Estimated by a model fitted to DFT

ML-predicted r2SCAN+rVV10 predicts that K2Se3 (010) [Cmc2_1] deposited on CaO2 (001) [I4/mmm] has a separation work of 0.51 J/m2.
ML-predicted r2SCAN+rVV10 gives Rb2SnCl6 (111) [Fm-3m] deposited on MoTe2 (0001) [P6_3/mmc] a separation work of 0.25 J/m2.
ML-predicted r2SCAN+rVV10 gives I4/mmm K2HgO2(001) on I4/mcm Ba3TiS5(001) a separation work of 0.41 J/m2.
ML-predicted r2SCAN+rVV10 predicts that Al (100) [Fm-3m] deposited on CuGaSe2 (103) [I-42d] (remark: this method failed a lab check: work of separation) has a separation work of 1.25 J/m2.
ML-predicted r2SCAN+rVV10 gives AlInAs2 (100) [P-4m2] [zincblende (110)] deposited on K2Te (110) [Fm-3m] a separation work of 0.56 J/m2.
ML-predicted r2SCAN+rVV10 gives Fm-3m LaMg3(100) on P21/c La2Si2O7(011) (remark: this method failed a lab check: work of separation) a separation work of 1.31 J/m2.
ML-predicted r2SCAN+rVV10 gives Zr (0001) on top of NiSi (011) (remark: this method has passed no lab check, and failed one on pairs that react) an ideal work of separation (W_sep) of 4.19 J/m2.
ML-predicted r2SCAN+rVV10 gives SrAg5 (0001) [P6/mmm] deposited on BiO2 (100) [C2/c] (remark: this method failed a lab check: work of separation) a separation work of 2.59 J/m2.
ML-predicted r2SCAN+rVV10 predicts that SrHfO3 (010) [Pnma] deposited on GeTe (100) [Fm-3m] has a separation work of 0.99 J/m2.
ML-predicted r2SCAN+rVV10 gives NbB2 (0001) [P6/mmm] deposited on IrO2 (110) [P4_2/mnm] a separation work of 4.99 J/m2.
ML-predicted r2SCAN+rVV10 gives YSi2 (11-20) [P6/mmm] deposited on Ti3AlN (100) [Pm-3m] a separation work of 2.42 J/m2.
ML-predicted r2SCAN+rVV10 predicts that Co (100) [Fm-3m] deposited on ZnGeAs2 (100) [I-42d] (remark: this method failed a lab check: work of separation) has a separation work of 2.72 J/m2.